Calculated results with some random noise added

* polar orthorhombic HfO2, N substituting for O in the first coordination shell of substitutional F on the O site: approximate HSE06 transition level above valence band (+2/+1) 1.56 eV
* hexagonal La2O3, Hf substituting for La in the first coordination shell of substitutional F on the O site: approximate HSE06 thermodynamic charge transition level (-1/-2) from the valence band 5.24 eV
* α-quartz SiO2 (P3221), F_O-Ge_Si pair: approximate HSE06 energy of the +1/0 transition above the valence band top 4.1 eV
* cubic Sc2O3 (Ia-3), aluminum on the scandium site next to fluorine on the oxygen site: approximate HSE06 +1/0 level, VBM-referenced 5.46 eV
* wurtzite AlN, Zr substituting for Al and the C-on-N substitution on neighbouring sites: approximate HSE06 (remark: C_N–Zr_Al(+4) may not be converged) ε(+4/+3) − E_V -0.24 eV
* monoclinic ZrO2, Mg on the Zr sublattice adjacent to a single Si atom replacing Zr: approximate HSE06 (remark: some electrons of Mg_Zr–Si_Zr(-3) may be the host's own) ε(-2/-3) − E_V 4.7 eV
* zinc-blende GaAs (F-43m), O on As's site next to a vacancy of Ga: approximate HSE06 0/-1 level relative to the VBM 0.73 eV
* fluorite CaF2, vacancy of Ca next to a vacancy of F: approximate HSE06 (remark: the host may rearrange around v_Ca–v_F(+1)) +1/0 thermodynamic level (from VBM) 1.23 eV
* beta-Si3N4 (P63/m), one O atom in an interstitial position with B at a site normally held by Si as its nearest neighbour: approximate HSE06 (remark: B_Si–O_i(0) can rearrange into a lower defect; B_Si–O_i can rearrange into a lower defect) thermodynamic 0/-1 level above the valence band 1.01 eV
* hexagonal GaN, iron atom occupying a gallium site beside calcium at a gallium site: approximate HSE06 location of ε(+1/0) above the valence band edge -0.07 eV
* 2H-MoS2 (P63/mmc), empty Mo lattice site next to one Re atom in place of a host Mo atom: approximate HSE06 (remark: Re_Mo–v_Mo(-3) may not be converged; at or just beyond a band edge in HSE06) energy of the -2/-3 transition above the valence band top 1.4 eV
* wurtzite ZnO, Ag substituting for Zn paired with Li at a Zn site: approximate HSE06 E(0/-1) − E_VBM 0.96 eV
* beta-Ga2O3 (C2/m), nearest-neighbour configuration of substitutional Ca on the Ga site and Mg on the Ga sublattice: approximate HSE06 ε(0/-1) referenced to the valence band edge 0.97 eV
* sinoite (Si2N2O), V_O-V_Si pair: approximate HSE06 (remark: the host may rearrange around v_O–v_Si(+2); a lower state of v_O–v_Si(+2) may be missing) transition level above valence band (+2/0) 2.49 eV
* c-BN, Si on B's site next to Si on B's site: approximate HSE06 transition level for +1/0 relative to the VBM 4.41 eV
* 2H-WSe2, 1NN complex of a single W vacancy with the Cl_Se substitutional defect: approximate HSE06 (remark: Cl_Se–v_W(-3) may not be converged; at or just beyond a band edge in HSE06) -2/-3 thermodynamic level (from VBM) 1.34 eV
* 4H-SiC (P63mc), N_i defect in the first coordination shell of C at a site normally held by Si: approximate HSE06 (remark: the host may rearrange around C_Si–N_i(+3); C_Si–N_i(+2) can rearrange into a lower defect; the host may rearrange around C_Si–N_i(+2); C_Si–N_i can rearrange into a lower defect) transition level above valence band (+3/+2) 0.57 eV
* anatase TiO2, substitutional Y on the Ti site in the first coordination shell of Mg substituting for Ti: approximate HSE06 (remark: the host may rearrange around Mg_Ti–Y_Ti(0)) 0/-1 thermodynamic level (from VBM) 0.94 eV
* α-Al2O3, vacancy on the Al sublattice in the first coordination shell of a single Zn atom replacing Al: approximate HSE06 (remark: Zn_Al–v_Al can rearrange into a lower defect) -2/-3 level relative to the VBM 1.56 eV
* bulk 2H-WS2, V_W defect next to Cl on the S sublattice: approximate HSE06 -1/-2 thermodynamic level (from VBM) 1.2 eV
* zinc-blende InP, empty P lattice site in the first coordination shell of the Be-on-In substitution: approximate HSE06 thermodynamic charge transition level (+2/0) from the valence band 0.35 eV